Rough figures, taken from calculations and perturbed at random.

The table lists the approximate r²SCAN segregation free energy at grain boundaries (ΔF$_{seg}$) for Na in Mo at 550 K as about -1.15 eV.
For Br dissolved in Mo at 850 K, the segregation free energy at grain boundaries (ΔF$_{seg}$) at the approximate r²SCAN level of theory is about -1.39 eV.
Density functional theory with approximate r²SCAN puts the segregation free energy at grain boundaries (ΔF$_{seg}$) for Mn in Ru at 600 K at -0.10 eV.
For the segregation free energy at grain boundaries (ΔF$_{seg}$) for Li dissolved in Al at 800 K, the approximate r²SCAN value is -0.4 eV.
With exchange and correlation described by approximate r²SCAN, the segregation free energy at grain boundaries (ΔF$_{seg}$) for Hg dissolved in Pd at 450 K is -0.3 eV.
Based on approximate r²SCAN, the segregation free energy at grain boundaries (ΔF$_{seg}$) for Ge dissolved in Ti at 850 K is estimated at -0.02 eV.
With exchange and correlation described by approximate r²SCAN, the segregation free energy at grain boundaries (ΔF$_{seg}$) for Co dissolved in Rh at 500 K is about -0.10 eV.
For Na dissolved in Mo at 550 K, the approximate r²SCAN segregation free energy at grain boundaries (ΔF$_{seg}$) is about -1.0 eV.
For the segregation free energy at grain boundaries (ΔF$_{seg}$) for Ir in Ta at 550 K, the approximate r²SCAN value is -0.20 eV.
